Calculated results with some random noise added

At the approximate HSE06 level, one Mg atom in place of a host B atom next to the N monovacancy in c-BN (remark: v_N can rearrange into a lower defect) shows a fixed-charge binding energy (q = +1) of 3.63 eV.
According to approximate HSE06, the H_i defect in the first coordination shell of substitutional Al on the Y site in bixbyite Y2O3 has an energy released by the reaction Al_Y(+1) + H_i(+1) → Al_Y–H_i(+2) of 0.19 eV.
At the approximate HSE06 level, one N atom in place of a host C atom and P at a site normally held by Si on neighbouring sites in 3C-SiC shows a reaction energy gain for N_C(+1) + P_Si(+1) + 2 e⁻ → N_C–P_Si(0) of -0.61 eV.
According to approximate HSE06, a nearest-neighbor pair of nitrogen on the oxygen site and hafnium replacing an aluminum atom in rhombohedral LaAlO3 (space group R-3c) (remark: Hf_Al–N_O(+5) is lower with its parts further apart; Hf_Al–N_O(+5) may not be converged) has a pair binding energy at total charge +5 of -0.43 eV.
According to approximate HSE06, a nearest-neighbor pair of an extra, interstitial O atom and Ti on the Ga site in monoclinic Ga2O3 has a binding energy of the +2 complex of -0.53 eV.
At the approximate HSE06 level, the Sn_Si-O_i complex in α-quartz SiO2 (remark: the host may rearrange around Sn_Si–O_i(-1)) shows a binding energy (positive if they attract) (Sn_Si(0) + O_i(-1) → Sn_Si–O_i(-1)) of 0.86 eV.
At the approximate HSE06 level, interstitial Li next to Al occupying one Hf site in baddeleyite-type HfO2 shows a binding energy when E_F lies at mid-gap of 1.07 eV.
At the approximate r2SCAN level, Fe_Ga–V_Ga pair in charge state -3 in wurtzite GaN (unpaired electrons: 5) shows an energy barrier for diffusion (excluding formation) (within the (0 0 1) plane) of 1.74 eV.
According to approximate r2SCAN, Ga_Al–V_Al pair [-3] in AlN (wurtzite) has a long-range migration barrier (within the (0 0 1) plane) of 2.19 eV.
At the approximate HSE06 level, N substituting for C paired with substitutional S on the C sublattice in diamond shows a complex binding energy for total charge +2 of 0.85 eV.
At the approximate r2SCAN level, the interstitial N atom in Ni (fcc) shows a migration barrier (in all three dimensions) of 0.87 eV.
At the approximate HSE06 level, a nearest-neighbor pair of interstitial hydrogen and aluminum at a titanium site in antiferrodistortive SrTiO3 (remark: sensitive to the host's soft mode; the perfect host can distort, which the reference lacks) shows a binding energy for Al_Ti(-1) + H_i(+1) → Al_Ti–H_i(0) of 0.27 eV.
At the approximate HSE06 level, a complex of N on the S site and a W vacancy in tungstenite (WS2) (space group P63/mmc) shows a defect-pair binding energy for N_S(-1) + v_W(-1) → N_S–v_W(-2) of -0.31 eV.
According to approximate HSE06, Ca substituting for Al directly beside the Ga-on-Al substitution in alpha-Al2O3 (space group R-3c) (remark: some electrons of Ca_Al–Ga_Al(-3) may be the host's own) has a transition level above valence band (-1/-3) of 7.87 eV.
According to approximate HSE06, P occupying one Si site and F at a site normally held by O on neighbouring sites in orthorhombic Si2N2O (remark: the host may rearrange around F_O(0)) has a binding energy, neutral complex from neutral partners of 3.75 eV.
According to approximate HSE06, a missing O atom in hafnon (HfSiO4) has a +2/0 ionization level above the VBM of 2.77 eV.
At the approximate HSE06 level, Al(Ga) diffusing via V(Ga) with charge -3 in GaSb (space group F-43m) (zinc-blende) shows a diffusion barrier (in all three dimensions) of 1.67 eV.
At the approximate HSE06 level, a Sb_Si substitution beside substitutional P on the Si sublattice in silicon shows a binding energy (positive if they attract) (Fermi level at the conduction band's bottom) of -0.26 eV.
According to approximate HSE06, the first-neighbour pair formed by the S-on-As substitution and a single In vacancy in CuAu-type InGaAs2 (an ordered alloy) (remark: v_In can rearrange into a lower defect) has a neutral-state association energy of 1.19 eV.
At the approximate r2SCAN level, Ta atom at an interstitial site carrying total charge +2 in Hf0.5Zr0.5O2 in hafnia's polar orthorhombic form, with Hf and Zr in alternate (001) planes (unpaired electrons: 1) shows an energy barrier for diffusion (excluding formation) (along [0 0 1]) of 2.24 eV.
At the approximate r2SCAN level, interstitial Ag in charge state +1 in wurtzite ZnO shows a migration enthalpy (within the (0 0 1) plane) of 0.25 eV.
At the approximate r2SCAN level, Cu atom at an interstitial site in the +2 charge state in monoclinic ZrO2 (unpaired electrons: 1) shows a rate-limiting migration barrier (in all three dimensions) of 3.02 eV.
At the approximate HSE06 level, Cl substituting for Te as a nearest neighbour of a single P atom replacing Te in zinc-blende CdTe (space group F-43m) shows a binding energy in the neutral charge state of 1.81 eV.
According to approximate HSE06, a vacancy of O next to interstitial H in rock-salt MgO has a binding energy evaluated at the valence band's top of -0.73 eV.
At the approximate HSE06 level, a complex of a Cu atom occupying a Ga site and N at an As site in zinc-blende GaAs shows a 0/-1 level relative to the VBM of 0.42 eV.
According to approximate HSE06, Mg on Zn's site next to a vacancy of In in crystalline InGaZnO4, with Ga and Zn ordered in rows (remark: Mg_Zn–v_In(-2) can rearrange into a lower defect; Mg_Zn–v_In(-3) can rearrange into a lower defect; Mg_Zn–v_In can rearrange into a lower defect) has a transition level below conduction band (-2/-3) of 1.54 eV.
According to approximate HSE06, Si replacing an In atom paired with interstitial F in bixbyite In2O3 (remark: Si_In–F_i(0) is lower with its parts further apart; Si_In–F_i can rearrange into a lower defect; F_i can rearrange into a lower defect) has an association energy for Si_In(+1) + F_i(-1) → Si_In–F_i(0) of 0.7 eV.
According to approximate HSE06, Ge occupying one La site adjacent to H at an interstitial site in hexagonal La2O3 (space group P-3m1) has an equilibrium binding energy at mid-gap of 0.51 eV.
At the approximate r2SCAN level, Br(i), q = +1 in Cu2O (cuprite) (remark: The lowest form's or the saddle's largest moves, in the smaller cell and then in HSE06, add up to over 0.8 Å, so HSE06's value is less sure; At the lowest form the closed shell isn't the lowest electronic state; In r2SCAN, at the lowest form, the triplet lies only +0.01 eV from the closed shell before it relaxes, and no path was calculated in it) shows a kinetic barrier to long-range diffusion (in all three dimensions) of 0.07 eV.
According to approximate HSE06, B substituting for Si in the first coordination shell of the Mg-on-Si substitution in β-Si3N4 (space group P63/m) (remark: the host may rearrange around B_Si–Mg_Si(+1)) has a binding energy (positive if they attract) (Fermi level at the valence band's top) of 1.5 eV.
At the approximate r2SCAN level, mobile interstitial Ta [+5] in YOF (space group R-3m) (rhombohedral) (remark: In r2SCAN a form with the displaced host atom further from the guest, or the host further rearranged, lies up to 0.3 eV below the lowest compact form; In r2SCAN the search met a form with two or more host atoms on other elements' sites, 3.6 eV under the path's top; The r2SCAN search in 96 sites also met a path whose top is at only about 2.0 eV) shows a rate-limiting migration barrier (within the (0 0 1) plane) of 3.81 eV.
At the approximate r2SCAN level, the Sr_Sn–V_Sn complex with charge -6 in rutile SnO2 (remark: The guest and the vacancy have formal charges of one sign, so they may repel, and be kept together only by the definition) shows an energy barrier for diffusion (excluding formation) (in all three dimensions) of 2.46 eV.